Read every value below as a machine-learned estimate of what the stated method would give, not as a calculation or measurement. Some random noise has been added.

For a system consisting of Si containing Ti on a host lattice site and a single Au interstitial as nearest neighbours, the ML-HSE06 neutral-pair binding energy is 2.8 eV.
The ML-HSE06 result for the interstitial trapping energy of the As4V complex in Ge (Fd-3m) with Nb at an interstitial site attached (remark: all defects neutral) is about 1.83 eV.
The predicted binding energy (separated minus paired, all defects neutral) for Sc substituting for Si directly beside the Sb_Si substitutional defect in silicon, using ML-HSE06, is 1.69 eV.
Checked the ML-HSE06 pair dissociation energy (energy needed to split the neutral pair into isolated neutral defects) for the nearest-neighbour configuration of B on a host lattice site and the Co-on-Ge substitution in Ge and got about -0.36 eV.
Within the ML-HSE06 approximation, the defect binding energy (pair and separate parts all uncharged, positive means bound) for substitutional La on the Ge site as a nearest neighbour of vanadium at a site normally held by Ge in SiGe (F-43m) takes the value about 2.2 eV.
What does ML-HSE06 give for the complex binding energy (sum of the two neutral formation energies minus that of the neutral pair) of the W interstitial immediately neighbouring an interstitial Ti atom in Ge? 1.12 eV.
Note that the ML-HSE06 binding energy for the nearest-neighbour pair of substitutional Ta on the Si site and the Al-on-Ge substitution in SiGe, ordered as zinc blende (the real alloy is random) (remark: all defects neutral) is 0.7 eV.
For a system consisting of substitutional B as a nearest neighbour of interstitial F in Ge, the ML-HSE06 neutral complex binding energy is 0.5 eV.
Result for a single vanadium atom replacing Ge and a single Ru interstitial side by side in germanium (remark: all defects neutral), ML-HSE06 level, defect-pair binding energy: 2.1 eV.
For a system consisting of the first-neighbour pair formed by substitutional As on the Si site and one Hf atom in place of a host Ge atom in SiGe, the ML-HSE06 pair dissociation energy (energy needed to split the neutral pair into isolated neutral defects) is 1.4 eV.
For a defect pair in SiGe (F-43m) with the Se_Ge substitutional defect next to the Pt_Si substitutional defect, the ML-HSE06 defect-pair binding energy (all species neutral, positive for attraction) is about 2.0 eV.
Within the ML-HSE06 approximation, the binding energy for Bi substituting for Ge and an interstitial Ti atom on neighbouring sites in germanium (remark: all defects neutral) takes the value 0.4 eV.
For Mn at an interstitial site as a nearest neighbour of N on the Ge sublattice in SiGe, ordered as zinc blende (the real alloy is random), we find the ML-HSE06 neutral-pair binding energy (positive when the pair is more stable than its separate neutral parts) to be about 1.87 eV.
